Surrogate-model predictions

We ran surrogate HSE on the (I(O)–Lu(Hf)) defect complex in monoclinic hafnium oxide (space group P21/c, no. 14) and found that its pairing energy for Fermi level in the middle of the gap (energy cost of separating the pair) is 0.57 eV.
When the (Se(Ge)–Co(i)) defect complex in α-germanium is calculated with estimated HSE, the pairing energy for neutral defects (energy cost of separating the pair) is 0 eV.
We ran ML-estimated HSE on Ga on In's site next to N on P's site in zinc-blende InP (space group F-43m) and found that its pairing energy for Fermi level at the valence band maximum (energy cost of separating the pair) is -0.11 eV.
When the (N(O)–Na(Ga)) defect complex in monoclinic gallium oxide is calculated with ML-HSE, the pairing energy for N(O)^{2+} + Na(Ga)^{0} ⇌ (N(O)-Na(Ga))^{2+} (energy cost of separating the pair) is 3.2 eV.
When Ca on La's site next to interstitial C in rhombohedral LaAlO3 (space group R-3c) is calculated with estimated HSE, the pairing energy for Fermi level in the middle of the gap (energy cost of separating the pair) is 0.67 eV.
When the (Ag(Si)–C(i)) defect complex in diamond cubic silicon (space group Fd-3m, no. 227) is calculated with ML-HSE, the pairing energy for Ag(Si)^{-} + C(i)^{-} ⇌ (Ag(Si)-C(i))^{2-} (energy cost of separating the pair) is 1.48 eV.
We ran ML-predicted HSE on the (W(In)–Fe(i)) defect complex in c-indium oxide and found that its pairing energy for Fermi level at the host's own trapped hole's level (energy cost of separating the pair) is -2.6 eV.
When the (Ba(Al)–V(N)) defect complex in wurtzite aluminum nitride is calculated with ML-HSE, the pairing energy for Fermi level in the middle of the gap (energy cost of separating the pair) is 2.63 eV.